Formula  Space group  Case  Functional  Remark  Result
CaGa2Te4  I-4  -  ML-r2SCAN and r2SCAN+rVV10  -  static k value 12.6
Cu4PbP10  R3m  (0001) slab, from the bulk band edges  ML-r²SCAN  -  ionization potential 4.64 eV
LaFeSe3  R3c  -  ML-r2SCANh  -  predicted energy gap 1.11 eV
InTlBr3  Fm-3m  -  ML-r2SCAN+rVV10  -  enthalpy of formation -0.83 eV atom⁻¹
CaLuAgTe3  P21/m  -  ML-r2SCAN+rVV10  -  r2SCAN-BTE orientationally averaged lattice thermal conductivity at room temperature in the isotopically pure limit 1.10 W/mK
Si0.3125Ge0.59375Sn0.09375/Si0.75Ge0.25 on Si(110)  -  -  ML-HSE06 + spin-orbit coupling  this method failed a lab check  hole barrier from Si0.3125Ge0.59375Sn0.09375 into Si0.75Ge0.25 0.72 eV
Mg2Cd3TeS4  I-4m2  Cu_{Mg}  ML-r2SCAN+rVV10 with HSE06 band edges  further charges may be stable  charge-state transition level (+/0) referenced to the VBM 0.01 eV
Al0.75Ga0.25As/In0.875Al0.125Sb on Al0.75Ga0.25Sb(001)  -  -  ML-HSE06 + spin-orbit coupling  this method failed a lab check  electron barrier from Al0.75Ga0.25As into In0.875Al0.125Sb 0.22 eV
Ru (11-20)/ML HfS2 contact  -  -  ML-r2SCAN+rVV10  -  unrelaxed work of separation W_sep 2.78 J m-2
Zr6Sn2Hg6Ge3  C2/m  -  ML-vdW-DF-cx  -  enthalpy of formation -0.39 eV atom⁻¹
double perovskite Gd2MgTiO6  -  Zr_{Gd}  ML-DD-RSH-CAM  further charges may be stable  charge-state transition level (+/0) referenced to the VBM 4.75 eV
Bi3Ga5O12  Ia-3d  Pb_{Bi}, in the growth regime where the defect forms most readily  ML-r2SCAN with HSE06 band edges  further charges may be stable  defect formation energy at mid-gap -0.08 eV
Ca2Au4Zn3  Cmce  -  ML-r²SCAN  -  predicted energy gap 0.00 eV
P-6m2 WN(10-12) on Fm-3m MgO(100)  -  -  ML-r2SCAN+rVV10  this method failed a lab check  interface separation energy 1.74 J m-2
F-43m CdS(111)B on P2/c MgWO4(110)  -  -  ML-r2SCAN+rVV10 with HSE06 band edges  -  hole barrier from CdS into MgWO4 2.60 eV
nitrogen in cobalt at 550 K  -  -  ML-r²SCAN  -  ΔG_seg (bulk → GB) -0.64 eV
BaCaGaSn3  Fmmm  neutral Ga vacancy, Ga-rich  ML-r²SCAN  -  formation energy 0.39 eV
W8CdZn  C2/m  (110) slab  ML-r²SCAN  -  work function 4.53 eV
β-(AlxGa1−x)2O3 (x = 0.375)/β-Al0.75In0.5Ga0.75O3 heterostructure, coherently strained to (010)-oriented β-Al0.25Ga1.75O3  -  -  an ML model of a dielectric-dependent hybrid + spin-orbit coupling  this method failed a lab check  electron barrier from β-Al0.75Ga1.25O3 into β-Al0.75In0.5Ga0.75O3 -0.87 eV
SrNbNi16Ge6Sb4  P-1  -  ML-r²SCAN  -  bulk modulus B_0 117 GPa
amorphous 73.9Ta2O5·26.1SiO2  -  -  ML-r2SCAN+rVV10  a learned potential made the glass  E_form -3.01 eV atom⁻¹
Co3H16C6Se19N20  P2/c  -  ML-HSE  -  predicted energy gap 1.19 eV
graphite/ML BiOI contact  -  -  ML-r2SCAN+rVV10  -  unrelaxed work of separation W_sep 0.26 J m-2
CaBi2O4  C2/c  -  ML-LDA  -  bulk modulus B_0 40.9 GPa
CdZn4Se5  P3m1  T/K = 300  ML-r²SCAN  -  isotopically pure κ_ph 6.8 W/mK
La(111) on CaF2(110) (fluorite structure)  -  -  ML-r2SCAN+rVV10  this method failed a lab check  work of interfacial separation per unit area 0.77 J m-2
ZnSe/GaP on GaAs(001)  -  -  ML-HSE06 + spin-orbit coupling  this method failed a lab check  hole barrier from ZnSe into GaP -0.57 eV
amorphous 78HfO2·18.3Y2O3·3.7Al2O3  -  -  ML-r²SCAN  a learned potential made the glass  static dielectric constant 18.7
In2Ba2O5  Pnma  -  ML-r²SCAN  -  effective hole mass 0.89 m_e
Ti10Al3In  Pm-3m  -  ML-r²SCAN  -  electron-phonon resistivity at 300 K 95 micro-ohm cm
LiErTe2  R-3m  -  ML-r2SCAN+rVV10  -  enthalpy of formation -1.52 eV atom⁻¹
Be3(AsO4)2  P21/c  -  ML-r²SCAN  -  enthalpy of formation -2.08 eV atom⁻¹